Crystal & Symmetry & Functional & low-frequency dielectric constant \\
\hline
magnesium selenide (MgSe$_{2}$) & Pa$\bar{3}$, #205 & ML-r²SCAN0 & 9.3 \\
B$_{2}$Te$_{3}$ & Cc, #9 & ML-r²SCAN and r²SCAN+rVV10 & 10.8 \\
Sc$_{3}$AsS$_{3}$ & I$\bar{4}$3m, #217 & ML-r²SCAN and r²SCAN+rVV10 & 24.2 \\
Cs4CuS3 & P-1 & ML-r²SCAN+U+rVV10 and HSE06 & 8.1 \\
calcium hafnium oxide (Ca$_{2}$HfO$_{4}$) & I4/mmm, #139 & ML-r²SCANh & 55.5 \\
ZnMoO4 & P2/c & ML-r2SCAN & 20.1 \\
HgAg$_{2}$SiTeS$_{3}$ & Cm, #8 & ML-r2SCAN & 14.7 \\
MnS$_{3}$O$_{9}$ & Cc, #9 & ML-r²SCAN+U and HSE06 & 5.56 \\
Na4Li2TeSe2O12 & P21 & ML-HSE06 & 7.9 \\
AgRhS2 & P63/mmc & ML-r²SCAN and r²SCAN+rVV10 & 12.0 \\
BeCa$_{3}$ON$_{2}$ & P4/mmm, #123 & ML-r2SCAN & 14.8 \\
lithium indium oxide (Li$_{3}$InO$_{3}$) & Amm2, #38 & ML-r2SCAN & 10.0 \\
AlBeSbSe & R3m, #160 & ML-HSE06 & 9.4 \\
ScLuBa$_{2}$H$_{2}$O$_{4}$ & P3$_{1}$21, #152 & ML-r²SCAN+U and HSE06 & 17.8 \\
cesium neodymium samarium selenide (Cs$_{3}$NdSm$_{2}$Se$_{6}$) & C2, #5 & ML-r²SCAN and r²SCAN+rVV10 & 12.1 \\
TlSb$_{2}$N$_{4}$Cl & C2/m, #12 & ML-r²SCAN and r²SCAN+rVV10 & 23.4 \\
radium gallium oxide (RaGa$_{4}$O$_{7}$) & C2, #5 & ML-PBEsol+U & 11.0 \\
In$_{3}$O$_{4}$F & P$\bar{3}$, #147 & ML-r²SCAN+U and HSE06 & 11.8 \\
calcium indium molybdenum oxide (Ca$_{4}$In$_{3}$MoO$_{11}$) & P2$_{1}$, #4 & ML-r²SCAN+U and PBEsol+U & 21.2 \\
Hf$_{2}$O$_{2}$SeS & P4mm, #99 & ML-PBE0 & 21.4 \\
ZnBe3Te4 & P-43m & ML-r2SCAN & 8.8 \\
K2Mg2Ge2O7 & P-31m & ML-r²SCANh & 8.1 \\
Be$_{4}$Si$_{2}$PN$_{7}$ & C2, #5 & ML-r2SCAN & 8.6 \\
La4Bi2S9 & Pnma & ML-r²SCAN and r²SCAN+rVV10 & 28.5 \\